Estimates, from a fitted model

ML-estimated Debye temperature [K]
Mo₃Os₀.₆₃Ru₀.₃₇ | 400
Hf3InGa3Ni6 | 330
CdH12C4Na2Mn4F4 | 380
Rb2Pt3O4 | 180
RuSnVCo | 320
SeRuMn4 | 340
GaN₀.₉₇O₀.₀₃ | 620
CdSnP0.8As1.2 | 240
IrGaCo | 310
PrHfCd [P-62m] | 200
CoBiMn3O3 | 280
Ta0.48W0.52B | 540
CrSb0.29As0.71 | 360
Y₂CuTe₃.₈₃S₀.₁₇ | 190
BaSnP | 220
Cd₁₃Rh₄Zr₃ | 230
CdGe₂I₁₀ | 110
Ta₀.₈₉Zr₀.₁₁ | 240
Ni₄K₄Cl₁₀O | 230
Sr₀.₉₂Ca₀.₀₈CO₃ | 410
Co₁.₆Pt₀.₄Ge [P4/nmm] | 330
CuIr2Te3.86S0.14 | 160
Hf₀.₉₆Zr₀.₀₄N₀.₉₇O₀.₀₁ | 440
LaRu2Br9 | 140
Co3Al | 420
S₃Sb | 210
PbNi₂Lu | 240
Y₀.₉V₀.₁Br₃ | 150
Co₃Y₇IO₁₃ | 420
Mo₂SrFe₂O₈ | 350
CoAs₀.₈P₀.₂ | 410
Nb₀.₉₆P₀.₀₄ | 280